Estimated by a model fitted to DFT

anatase TiO2, Sc–vacancy defect pair (Sc_Ti–Va_O) | ML-predicted HSE06 | binding energy (energy released on pairing) for Fermi energy at the conduction band edge 0.1 eV